Estimates, from a fitted model

For each compound: ML-estimated stiffness coefficient C12 [GPa]; ML-estimated atomic volume [Å³]; ML-estimated modulus of elasticity [GPa]; ML-estimated melting point T_m [kelvin]
Al$_2$PtO$_4$: 172, 9.9, 280, 1911
CrGaNi: 117, 12.5, 170, 1363
Co$_3$Ga$_2$(SnO$_4$)$_3$: 131, 11.3, 190, 1880
Al$_{0.8}$Co$_{6.17}$Ir$_{0.15}$W$_{0.88}$: 173, 11.6, 280, 1559
Ni$_{0.972}$Au$_{0.028}$: 150, 11.1, 210, 1658
Ce$_2$Ge$_2$O$_7$: 68, 13.8, 140, 1904
K$_6$S$_{0.99}$Se$_{0.01}$F$_4$: 14.5, 23, 38, 1045
cubic BrCr (space group Im$\bar{3}$m): 21.6, 23, 36, 1081
HfW$_{1.8}$S$_{0.2}$O$_8$: 73, 16.8, 90, 1689
Eu$_4$Mg$_3$Ga$_2$Mo$_3$O$_{18}$: 93, 12.6, 160, 1737
tetragonal Mo$_5$SiC$_2$ (space group I4/mcm): 201, 12.5, 340, 2393
CuClF: 27.4, 16.5, 40, 716
KLiSeO$_4$: 22.8, 15.5, 38, 902
Pd0.0776Ir0.8924Te2 (space group Pa-3): 69, 23, 110, 1477
Fe$_{0.85}$Zr$_{0.15}$: 94, 13.4, 190, 1685
CePb₂Ni₉ intermetallic: 110, 14.0, 160, 1393